{"formula": "boron in aluminum at 800 K", "xc": "ML-r²SCAN", "GB segregation free energy [eV]": -0.77}
{"formula": "Zn3CrN4", "sg": "I-42m", "case": "at a temperature of 300 K", "xc": "ML-r²SCAN", "monoisotopic lattice thermal conductivity [W/(m K)]": 35}